Learned estimates of DFT results (not simulated directly)

[ML-r2SCAN+rVV10 with HSE06 band edges] LaScO3 (100)/Mo (110) interface: electron barrier = 1.66 eV
[ML-r2SCAN+rVV10 with HSE06 band edges] BaO-terminated BaTiO3 (001)/Mo (110) interface: electron barrier = 0.58 eV
[ML-r2SCAN+rVV10 with HSE06 band edges] Fe(110) on Sn-ended CaSnO3(010) (orthorhombic perovskite structure): electron barrier = 1.05 eV
[ML-r2SCAN+rVV10 with HSE06 band edges] MoO3 (100)/Pt (001) interface: electron barrier = 0.39 eV
[ML-r2SCAN+rVV10 with HSE06 band edges] LiGaO2 (100)/Ag (111) interface: electron barrier = 2.13 eV
[ML-r2SCAN+rVV10 with HSE06 band edges] La-terminated La2SiO5 (010)/Pt3Sn (111) interface: electron barrier = 3.12 eV
[ML-r2SCAN+rVV10 with HSE06 band edges] Pt(001) on BaO(110) (rock salt structure): electron barrier = 1.31 eV
[ML-r2SCAN+rVV10 with HSE06 band edges] Ce(001) on Nb2O5(100) (B-type pentoxide structure): electron barrier = 0.31 eV
[ML-r2SCAN+rVV10 with HSE06 band edges] PbF2 (110)/Ga (010) interface: electron barrier = 2.18 eV
[ML-r2SCAN+rVV10 with HSE06 band edges] β-gallia-type Al2O3 (100)/Sb (0001) interface: electron barrier = 3.10 eV
[ML-r2SCAN+rVV10 with HSE06 band edges] In(101) on TiO2-ended SrTiO3(001) (cubic perovskite structure): electron barrier = 0.10 eV
[ML-r2SCAN+rVV10 with HSE06 band edges] NaF (001)/Re (0001) interface: electron barrier = 4.17 eV
[ML-r2SCAN+rVV10 with HSE06 band edges] KCl (001)/Sc (0001) interface: electron barrier = 1.07 eV
[ML-r2SCAN+rVV10 with HSE06 band edges] Pd(001) on Mg2SiO4(100) (olivine structure): electron barrier = 3.99 eV
[ML-r2SCAN+rVV10 with HSE06 band edges] BaSO4 (100)/Sb (0001) interface: electron barrier = 3.53 eV
[ML-r2SCAN+rVV10 with HSE06 band edges] LaGaO3 (010)/Cr (110) interface: electron barrier = 2.02 eV